Estimates from a network trained on simulations for possibly hypothetical materials.

Q: What does ML-HSE06 + spin-orbit coupling give for an InAs/Ga<sub>0.5</sub>In<sub>0.5</sub>As heterostructure, (001) orientation, at the in-plane lattice constant of GaSb?
A: The predicted bandgap of InAs is 0.256 eV.